Estimates for ideal, clean interfaces

surrogate r²SCAN+rVV10 run on rhombohedral Al₄C₃(0001) on hexagonal PbI₂(0001) finished: work of separation (WoS) = 0.3 J/m^2
surrogate r²SCAN+rVV10 run on Pm-3m PrMg(110) on Pnma Ni2Ge(100) finished: work of separation (WoS) = 2.7 J/m^2
surrogate r²SCAN+rVV10 run on monoclinic Gd₃BiO₃(100) on cubic CaS(100) finished: work of separation (WoS) = 1 J/m^2
surrogate r²SCAN+rVV10 run on Ca(111)/V₂C(110) interface (remark: this method has passed no lab check, and failed one on pairs that react) finished: interfacial cleavage energy = 2.3 J/m^2
surrogate r²SCAN+rVV10 run on cubic BaTe(100) on cubic Sc₂O₃(100) finished: work of separation (WoS) = 1 J/m^2
surrogate r²SCAN+rVV10 run on orthorhombic Ge₂ON₂(110) on tetragonal Bi₂O₂Se(112) finished: work of separation (WoS) = 1.1 J/m^2
surrogate r²SCAN+rVV10 run on cubic Sr₃SnO(100) on orthorhombic TaB(010) finished: work of separation (WoS) = 2.2 J/m^2
surrogate r²SCAN+rVV10 run on I4/mcm Cr5B3(001) on P-4m2 Si3Ge(110) [diamond structure (100)] (remark: this method failed a lab check: work of separation) finished: work of separation (WoS) = 4.6 J/m^2